Estimated by a model fitted to DFT

{"formula": "bcc V(111) grown on hexagonal SrAg5(10-10)", "xc": "ML-predicted r2SCAN+rVV10", "work of interfacial separation [J m⁻²]": 2.81}
{"formula": "tetragonal BiOCl(001) grown on cubic LaP(100)", "xc": "ML-predicted r2SCAN+rVV10", "work of interfacial separation [J m⁻²]": 0.38}
{"formula": "P-421c Pd4S(100) on Pnma GdScO3(110)", "xc": "ML-predicted r2SCAN+rVV10", "remark": "this method failed a lab check: work of separation", "work of interfacial separation [J m⁻²]": 1.73}
{"formula": "monoclinic Ni5Ge3(100) grown on chalcopyrite AgAlTe2(101)", "xc": "ML-predicted r2SCAN+rVV10", "remark": "this method failed a lab check: work of separation", "work of interfacial separation [J m⁻²]": 1.66}
{"formula": "cubic FeNi3(110) grown on rhombohedral Ba2BiSbO6(11-20)", "xc": "ML-predicted r2SCAN+rVV10", "remark": "this method failed a lab check: work of separation", "work of interfacial separation [J m⁻²]": 2.33}
{"formula": "tetragonal FePt(001) grown on hexagonal GaN(11-20)", "xc": "ML-predicted r2SCAN+rVV10", "remark": "this method failed a lab check: work of separation", "work of interfacial separation [J m⁻²]": 2.87}
{"formula": "cubic ZrRh3(110) grown on fcc Co(111)", "xc": "ML-predicted r2SCAN+rVV10", "work of interfacial separation [J m⁻²]": 3.87}
{"formula": "tetragonal Bi2OS2(001) grown on cubic RbBr(100)", "xc": "ML-predicted r2SCAN+rVV10", "work of interfacial separation [J m⁻²]": 0.23}